compound, functional, electron Schottky barrier [eV]
W(110) on SrMoO4(001), ML-r2SCAN+rVV10 with HSE06 band edges, 0.84
Cd(0001) on ZrO2-ended BaZrO3(001) (cubic perovskite structure), ML-r2SCAN+rVV10 with HSE06 band edges, 1.56
Co(0001) on SnO2(110), ML-r2SCAN+rVV10 with HSE06 band edges, -0.17
Fe(110) on Li-terminated LiAlO2(101), ML-r2SCAN+rVV10 with HSE06 band edges, 2.19
Cu3Au(111) on LaGaO3(010), ML-r2SCAN+rVV10 with HSE06 band edges, 3.05
Ta(110) on B2O3(01−11), ML-r2SCAN+rVV10 with HSE06 band edges, 3.28
CuAu(101) on MgF2(110), ML-r2SCAN+rVV10 with HSE06 band edges, 3.19
Ir(001) on YOF(0001) (rhombohedral oxyfluoride structure), ML-r2SCAN+rVV10 with HSE06 band edges, 4.03
Ag(001) on MgTiO3(0001), ML-r2SCAN+rVV10 with HSE06 band edges, 2.10
CuAu(101) on SnO2(110), ML-r2SCAN+rVV10 with HSE06 band edges, -0.11
Au(001) on LiNbO3(11−20) (lithium niobate structure), ML-r2SCAN+rVV10 with HSE06 band edges, 1.15
Ir(111) on ZnF2(110), ML-r2SCAN+rVV10 with HSE06 band edges, 2.04
Bi(0001) on Zr-terminated SrZrO3(101), ML-r2SCAN+rVV10 with HSE06 band edges, 2.61
Zn(0001) on ZnTiO3(0001), ML-r2SCAN+rVV10 with HSE06 band edges, 1.72
Sn(100) on LaPO4(010), ML-r2SCAN+rVV10 with HSE06 band edges, 3.54
Sb(0001) on CeO2(111), ML-r2SCAN+rVV10 with HSE06 band edges, 1.01